ML estimates for possibly hypothetical materials (not calculations):

Calculations on the (112) surface of VSi2 (Fddd) with ML-DFT (r2SCAN) yield a surface energy σ of 2.02 J m-2.
Calculations on tetragonal AgTmS₂ (P4̄2₁m, tetragonal) with ML-hybrid DFT (HSE06) yield an electronic part of the relative permittivity (εel) of 6.44.
With ML-r²SCAN with HSE06 band edges, we obtain for N at the S position in trigonal ordered MgSe₀.₅S₀.₅ (P3m1, trigonal) (in the growth limit that most favours this defect) (remark: further charges may be stable) a defect formation energy E^f for a mid-gap Fermi level of 1.38 eV.
Calculations on amorphous Hf-Ti-O (cation ratio Hf:Ti = 98:2) with ML-r²SCAN with HSE06's shift (remark: a learned potential made the glass; this method failed a lab check) yield an estimated optical band gap (Tauc) of 5.03 eV.
Calculations on amorphous YSiTaON (18.2 at.% Y, 16.7 at.% Si, 3.9 at.% Ta, 42.8 at.% O and 18.4 at.% N) with an ML model of a learned potential yield a volumetric mass density of 4.68 g/cm³.
With ML-HSE06+SOC, we obtain for the junction between SiGe (Ge content 56.25%) and SiGe (Ge content 50%), (001) orientation, at the in-plane lattice constant of Si (remark: this method failed a lab check) a conduction-band offset (second layer minus the first layer) of -0.02 eV.
With an ML model of a dielectric-dependent hybrid+SOC, we obtain for the junction between CaSnO₃ and SrZr₀.₅Sn₀.₅O₃, (001) orientation, at the in-plane lattice constant of AgNbO₃ (remark: this method failed a lab check) a conduction-band offset (second layer minus the first layer) of 2.01 eV.
With ML-r²SCAN+rVV10, we obtain for a (110)-oriented cubic Al₂BeSe₄ surface (Fd3̄m, cubic) a surface energy σ of 0.68 J m-2.
With ML-r²SCAN+rVV10 with HSE06 band edges, we obtain for the WSi₂(110)/1L ZrS₃ contact (remark: this method failed a lab check) a barrier height ΦBn of 0.10 eV.
With ML-r²SCAN+rVV10, we obtain for monoclinic TmBaRbSe₃SO (P2, monoclinic) a hole effective mass mh* of 1.09 mₑ.
Calculations on CaTe(100) on Ag₂ZnSiS₄(010) with ML-r²SCAN+rVV10 with HSE06 band edges yield a valence-band offset (film minus the substrate) of 1.13 eV.
Calculations on Ba on K's site in K2Pb(SO4)2 (R-3m) with ML-r²SCAN with HSE06 band edges (remark: further charges may be stable) yield a (+/0) charge transition level above the VBM of 5.05 eV.
Calculations on the Ta₂Co/InAlP₂(110) metal-semiconductor junction with ML-DFT (r2SCAN) yield a γ_int of 0.64 J m-2.
Calculations on amorphous Si–Te–Se (23 at.% Si, 14 at.% Te and 63 at.% Se) with ML-r²SCAN+D3 (remark: a learned potential made the glass) yield a formation energy per atom of -0.25 eV/atom.
With ML-r²SCAN+rVV10, we obtain for triclinic C₆H₁₁NO₂ (P1̄, triclinic) a hole effective mass mh* of 8.6 mₑ.
With ML-r²SCAN+rVV10, we obtain for the (40-1) surface of SbO (C2/m) a work function of 4.19 eV.